Estimated by a model fitted to DFT

A single Mg atom replacing Si as a nearest neighbour of an extra Li atom between lattice sites in SiGe, ordered as zinc blende (the real alloy is random) was studied in ML-estimated HSE06, where its binding energy of the neutral pair equals 1.56 eV. Within surrogate HSE06, Be on Si's site next to La on Si's site in Si2N2O (Cmc21) is found to have a binding energy (positive if they attract) (Be_Si(0) + La_Si(+1) → Be_Si–La_Si(+1)) of 2.18 eV. The nearest-neighbour configuration of an interstitial Be atom and the Te-on-As substitution in CuAu-type InGaAs2 (an ordered alloy) was studied in ML-predicted HSE06, where its fixed-charge binding energy (q = +1) equals -0.31 eV. Within ML-HSE06, yttrium at an aluminum site paired with a carbon atom at an interstitial site in wurtzite AlN is found to have a binding energy, neutral complex from neutral partners of 0.54 eV. A nearest-neighbor pair of Si at a La site and Li replacing a La atom in hexagonal La2O3 was studied in ML-estimated HSE06, where its binding energy (positive if they attract) (Li_La(-2) + Si_La(+1) → Li_La–Si_La(-1)) equals 0.54 eV. Within estimated HSE06, substitutional P on the Si sublattice paired with a C vacancy in 4H-SiC is found to have a complex binding energy for total charge -1 of 2.44 eV. An extra H atom between lattice sites paired with the Nb_Al substitutional defect at nearest-neighbour distance in theta-Al2O3 (C2/m) was studied in estimated HSE06, where its binding energy with the Fermi level at the valence band's top equals -1 eV. Within surrogate HSE06, a complex of beryllium substituting for indium and interstitial iron in bixbyite In2O3 is found to have a complex binding energy, Be_In(-1) + Fe_i(+2) → Be_In–Fe_i(+1) of 2.02 eV. A Cu atom at an interstitial site beside Si substituting for Mo in 2H-MoS2 (P63/mmc) was studied in ML-estimated HSE06, where its binding energy of the -1 complex equals 1.53 eV. A Cl_Se substitution next to Si replacing a Zn atom in zinc-blende ZnSe (F-43m) was studied in ML-predicted HSE06, where its binding energy (positive if they attract) (between neutral defects) equals 0.67 eV. K at an interstitial site neighboring vanadium at an interstitial site in c-Si was studied in estimated DFT-HSE06, where its binding energy (positive if they attract) (K_i(+1) + vanadium_i(0) → K_i–vanadium_i(+1)) equals 0.37 eV. Within surrogate HSE06, Na in place of one Ge atom beside substitutional C on the Ge sublattice in rutile GeO2 (P42/mnm) is found to have a complex binding energy for total charge +2 of 1.47 eV. Within ML-predicted HSE06, substitutional Si on the O site paired with substitutional Ga on the Y site at nearest-neighbour distance in bixbyite Y2O3 is found to have a binding energy with pair and constituents neutral of 1.98 eV. Within ML-HSE06, the Sn_Si-V_Si complex in α-quartz SiO2 is found to have a binding energy (positive if they attract) (Sn_Si(0) + v_Si(-1) → Sn_Si–v_Si(-1)) of 2.68 eV. Within ML-HSE06, Si in place of one La atom beside Ca on the La site in rhombohedral LaAlO3 (R-3c) is found to have a binding energy (attraction positive) for Ca_La(-1) + Si_La(+2) → Ca_La–Si_La(+1) of 0.4 eV. A single Re atom replacing Si next to interstitial H in β-Si3N4 was studied in ML-predicted HSE06, where its binding energy of the complex formed via Re_Si(0) + H_i(+1) → Re_Si–H_i(+1) equals 0.49 eV. A complex of carbon at a gallium site and tantalum on the gallium site in wurtzite GaN was studied in estimated HSE06, where its binding energy of the +3 complex equals -0.1 eV. Within ML-estimated HSE06, an O atom at an interstitial site beside Sn in place of one W atom in 2H-WS2 (P63/mmc) is found to have a binding energy (Fermi level at mid-gap) of 0.02 eV. A complex of antimony in place of one gallium atom and yttrium in place of one gallium atom in zinc-blende GaAs was studied in estimated HSE06, where its fixed-charge binding energy (q = +1) equals 0 eV. Within ML-HSE06, the P-on-Ge substitution in the first coordination shell of Be occupying one Ge site in diamond-cubic Ge (Fd-3m) is found to have a charge-conserving binding energy for Be_Ge(-2) + P_Ge(+1) → Be_Ge–P_Ge(-1) of 0.74 eV. Within ML-estimated HSE06, magnesium on the oxygen site next to niobium in place of one magnesium atom in rock-salt MgO is found to have a fixed-charge binding energy (q = +6) of -1.96 eV. A complex of a Ca atom occupying a B site and a B_i interstitial in bulk hexagonal BN was studied in ML-HSE06, where its energy released by the reaction Ca_B(-1) + B_i(-1) → Ca_B–B_i(-2) equals 0.63 eV. Within surrogate HSE06, Al substituting for Ca with Na occupying one Ca site as its nearest neighbour in fluorite CaF2 is found to have a pair binding energy (Al_Ca(+1) + Na_Ca(-1) → Al_Ca–Na_Ca(0)) of 0.62 eV. A nearest-neighbor pair of zirconium in place of one indium atom and a Be_In substitution in zinc-blende InP was studied in surrogate HSE06, where its binding energy (positive if they attract) (Be_In(-1) + Zr_In(+1) → Be_In–Zr_In(0)) equals 0.28 eV. Within surrogate HSE06, the nearest-neighbour pair of an interstitial Li atom and the C-on-O substitution in wurtzite ZnO is found to have a complex binding energy, C_O(-1) + Li_i(+1) → C_O–Li_i(0) of 0.82 eV. Within ML-HSE06, Cu on Ga's site next to Zn on Ga's site in β-Ga2O3 (C2/m) is found to have an energy released by the reaction Cu_Ga(0) + Zn_Ga(+1) → Cu_Ga–Zn_Ga(+1) of 0.64 eV. The Y_Zr-O_i pair in monoclinic ZrO2 was studied in estimated HSE06, where its binding energy, neutral complex from neutral partners equals 1.01 eV. Ta on the Hf sublattice in the first coordination shell of S substituting for O in HfZrO4 (Pc) (an ordered alloy) was studied in ML-HSE06, where its complex binding energy, S_O(0) + Ta_Hf(-4) → S_O–Ta_Hf(-4) equals 0.98 eV. A phosphorus atom occupying a gallium site paired with silicon replacing a gallium atom in zinc-blende GaSb was studied in estimated HSE06, where its binding energy with pair and constituents neutral equals 0.18 eV. Within ML-HSE06, an interstitial Mn atom in the first coordination shell of the Al-on-C substitution in diamond is found to have a binding energy when E_F lies at the conduction band's bottom of 0.77 eV. C at a site normally held by O and In at a site normally held by Hf on neighbouring sites in hafnon, HfSiO4 was studied in surrogate HSE06, where its energy released by the reaction C_O(-2) + In_Hf(-1) → C_O–In_Hf(-3) equals -0.55 eV. A vacant Hf site beside La substituting for Hf in monoclinic HfO2 (P21/c) was studied in estimated HSE06, where its binding energy (attraction positive) for La_Hf(-1) + v_Hf(-2) → La_Hf–v_Hf(-3) equals 0.77 eV.